rhodium palladium silicide (RhPd3Si4) [No. 6], (010)-oriented surface
functional: ML-DFT (r2SCAN)
adsorption energy of H by r2SCAN: -0.5 eV

Fe4Ni3Pd intermetallic [No. 221], (110)-oriented surface
functional: ML-RPBE
adsorption energy of Cl by RPBE: -1.3 eV

chromium boride (Cr5B4) [No. 115], (100)-oriented surface
functional: ML-RPBE
adsorption energy of H by RPBE: -0.8 eV

Hf3Be5 intermetallic [No. 123], (110)-oriented surface
functional: ML-DFT (r2SCAN)
adsorption energy of S by r2SCAN: -3.7 eV

BaNi8Ge2 [C2/m], (310) surface
functional: ML-RPBE
adsorption energy of H by RPBE: -0.6 eV

YPdAl11 intermetallic [No. 12], (31-1)-oriented surface
functional: ML-DFT (r2SCAN)
adsorption energy of H by r2SCAN: -0.2 eV

ThPd intermetallic [No. 221], (110)-oriented surface
functional: an ML model of the study of adsorption in HSE06 (starting from r²SCAN's structures)
adsorption energy of H by HSE06: -0.7 eV

nickel hafnium oxide (NiHf2O5) [No. 63], (130)-oriented surface
functional: an ML model of the study of adsorption in HSE06 (starting from r²SCAN's structures)
adsorption energy of OH by HSE06: 1.0 eV

CdMoN2 [P63/mmc], (10-13) surface
functional: an ML model of the study of adsorption in HSE06 (starting from r²SCAN+rVV10's structures)
adsorption energy of S by HSE06: -1.4 eV

BO4V(2-21) surface [No. 2]
functional: ML-RPBE
adsorption energy of OOH by RPBE: 4.7 eV

Al4CoEu2Fe3Ge4(100) surface [No. 123]
functional: ML-RPBE
adsorption energy of H by RPBE: -0.6 eV

NiCo5 intermetallic [No. 65], (201)-oriented surface
functional: ML-RPBE
adsorption energy of H by RPBE: -0.4 eV